ML-DFT (r2SCAN) gives ReNb$_2$Zr (Fm$\bar{3}$m) a mean atomic volume of 17.8 Å³/atom.
ML-r²SCAN+rVV10 and r²SCAN predicts that SiGeSe3 (Cm) has a stabilisation energy of the hole polaron of 25.3 meV.
ML-DFT (r2SCAN) gives HfSBr$_2$ (P$\bar{1}$) an E$_g$ (r2SCAN, no SOC) of 2.48 eV.
ML-DFT (r2SCAN) predicts that PtZnCuMg$_3$Y$_3$ (P$\bar{6}$) has a small-sphere absorption in water over the 700–1350 nm range of 5.35 μm²/μm³.
ML-r²SCAN+rVV10 and r²SCAN predicts that Bi$_2$Ba$_4$O (Imm2) has an electron Fröhlich coupling constant of 0.98.
ML-DFT (r2SCAN) gives Ca2Sc3Ni2AsRh4 (Cmm2) a bulk modulus B of 112 GPa.
ML-r²SCAN+rVV10 gives a ScAlN$_2$(010) (Pmc2$_1$) [wurtzite (10-10)]/Bi$_2$O$_2$Se(103) (I4/mmm) junction an interfacial dipole shift of -1.32 eV.
ML-r²SCAN with HSE06 band edges predicts that Ge(100) covered by Pt$_3$Si (remark: this method failed a lab check) has a hole barrier height of -0.03 eV.
ML-DFT (r2SCAN) gives Ir$_7$Ni$_2$Y$_3$ (R$\bar{3}$m) a reflectivity at 550 nm of 64.9 %.
ML-DFT (r2SCAN) predicts that Sn$_2$Zr (Cmcm) has a Poisson's ratio of 0.258.
ML-DFT (r2SCAN) predicts that MoHf$_3$N$_6$ (Cmc2$_1$) has an E(VB) − E(VB−1) of 0.170 eV.
ML-r²SCAN+SOC gives CuCs$_2$Cl$_3$ (P1) an energy separation of the spin-split valence bands of 0.97 meV.
ML-DFT (r2SCAN) predicts that Tm$_3$WO$_9$B (C2) has a maximum IR mode intensity of 1744 km/mol.
ML-DFT (r2SCAN) predicts that Rh6Ga5Si (Immm) has a colour parameter L* of 73.2.
ML-DFT (r2SCAN) predicts that Tb3MoO6(BO3) (P63) has a total infrared intensity of 12145 km/mol.
ML-r²SCAN+SOC gives IrCsAs$_2$Se$_6$ (C2/m) a coefficient α of the linear-in-k spin splitting in the conduction band of 0.0000 eV Å.